Machine-learning estimates, not calculations

| compound | method | remark | work of separation [J/m²] |
|---|---|---|---|
| rhombohedral Ca2AsI(0001) on an orthorhombic TlF(100) substrate | ML-r²SCAN+rVV10 | - | 0.2 |
| R-3m SrSn2As2(0001) on Cmcm YSi(001) | ML-r²SCAN+rVV10 | - | 0.8 |
| monoclinic Al2O3(100) on a cubic KZnF3(100) substrate | ML-r²SCAN+rVV10 | - | 1.5 |
| orthorhombic Cu2CdSiS4(010) on an orthorhombic CuSbS2(001) substrate | ML-r²SCAN+rVV10 | - | 0.8 |
| Pt(111) deposited on Ta-terminated ε-TaN-structured TaN(0001) | ML-r²SCAN+rVV10 | this method has passed no lab check, and failed one on pairs that react | 6.4 |
| cubic InP(100) on a tetragonal CdSnAs2(100) substrate | ML-r²SCAN+rVV10 | - | 1.4 |
| cubic Ta(110) on a tetragonal Nb4O5(100) substrate | ML-r²SCAN+rVV10 | - | 4.5 |
| hexagonal AuSn(10-10) on a cubic SrHg(100) substrate | ML-r²SCAN+rVV10 | - | 1.8 |
| orthorhombic PrScO3(001) on a trigonal CaMg2As2(10-11) substrate | ML-r²SCAN+rVV10 | - | 1 |
| Be(0001) on NaCl(110) (rock salt structure) | ML-r²SCAN+rVV10 | this method failed a lab check: a work of adhesion's change between two substrates | 0.4 |
| cubic PbSe(100) on a tetragonal TlInTe2(211) substrate | ML-r²SCAN+rVV10 | - | 0.4 |
| Pm-3m NdB6(111) on R-3m Ti5Al2C3(0001) | ML-r²SCAN+rVV10 | - | 3.7 |
| cubic Nb3Sn(100) on a cubic ZnS(100) substrate | ML-r²SCAN+rVV10 | this method failed a lab check: work of separation | 2.5 |
| tetragonal La2O2Te(103) on an orthorhombic BaCu4S3(011) substrate | ML-r²SCAN+rVV10 | - | 1.1 |
| C2/m Gd3BiO3(100) on Pm-3m TlBr(100) | ML-r²SCAN+rVV10 | - | 0.4 |
| cubic TbMg(100) on a tetragonal Ti2N(210) substrate | ML-r²SCAN+rVV10 | - | 2.8 |
| Cmcm ZrSi(001) on P63/mmc Hf(10-10) | ML-r²SCAN+rVV10 | - | 3.7 |
| tetragonal TbPO4(100) on a rhombohedral RbDyO2(0001) substrate | ML-r²SCAN+rVV10 | - | 0.5 |
| monoclinic Nb2O5(001) on an orthorhombic PbBr2(101) substrate | ML-r²SCAN+rVV10 | - | 0.4 |
| tetragonal CuAl2(101) on an orthorhombic CsO(010) substrate | ML-r²SCAN+rVV10 | this method failed a lab check: work of separation | 0.8 |
| cubic Ir2P(100) on a cubic CsAu(100) substrate | ML-r²SCAN+rVV10 | this method failed a lab check: work of separation | 1.5 |
| Fm-3m TaC(100) on P63/mmc Os(0001) | ML-r²SCAN+rVV10 | - | 3.6 |
| cubic Fe3Al(111) on a hexagonal Nb3Se4(10-10) substrate | ML-r²SCAN+rVV10 | - | 2.2 |
| P-3m1 Ti2O(0001) on I4/mmm In(101) | ML-r²SCAN+rVV10 | - | 2.7 |
| P4/mcc NbTe4(110) on I4/mmm Y2BiO2(101) | ML-r²SCAN+rVV10 | - | 1 |
| trigonal Ta2C(0001) on a monoclinic Co2Al9(101) substrate | ML-r²SCAN+rVV10 | - | 4.5 |
| P-3m1 PtSe2(0001) on Cmmm Nb5B6(010) | ML-r²SCAN+rVV10 | - | 2.4 |
| Ag(001) on VSi2(11−21) (C40 structure) | ML-r²SCAN+rVV10 | this method has passed no lab check, and failed one on pairs that react | 2.1 |
| C2/m Hf2Te(001) on R-3m SnSb2Te4(0001) | ML-r²SCAN+rVV10 | this method failed a lab check: work of separation | 0.7 |
| monoclinic TaSb2(001) on an orthorhombic FeAl6(100) substrate | ML-r²SCAN+rVV10 | - | 2.6 |
| I41/amd Sn(110) on P21/c Ba3P14(010) | ML-r²SCAN+rVV10 | this method failed a lab check: work of separation | 0.6 |
| hexagonal Ti3Al(10-10) on an orthorhombic V6Si5(110) substrate | ML-r²SCAN+rVV10 | - | 4.3 |